Output of a DFT surrogate (not first-principles results).

Calculations on the interface of Sr0.5Pb0.5Zr0.5Hf0.5O3 with KNb0.5Sb0.5O3 on a (001) SrTiO3 substrate with an ML model of a dielectric-dependent hybrid + SOC (remark: this method failed a lab check) yield a hole barrier from the first layer into the second of 1.44 eV.
With an ML model of a dielectric-dependent hybrid + SOC, we obtain for the interface of Sr0.5Pb0.5HfO3 with La0.5Y0.5Ga0.5Sc0.5O3 on a (001) SrSnO3 substrate (remark: this method failed a lab check) a hole barrier from the first layer into the second of 0.80 eV.
Calculations on SrHfO3/LaAl0.5Lu0.5O3 on BaSn0.75Ge0.25O3(001) with an ML model of a dielectric-dependent hybrid + SOC (remark: this method failed a lab check) yield a hole barrier from the first layer into the second of -0.72 eV.
Calculations on β-AlIn0.5Ga0.5O3/β-Al1.25In0.25Ga0.5O3 on β-Al2O3(−201) with an ML model of a dielectric-dependent hybrid + SOC (remark: this method failed a lab check) yield a hole barrier from the first layer into the second of 0.40 eV.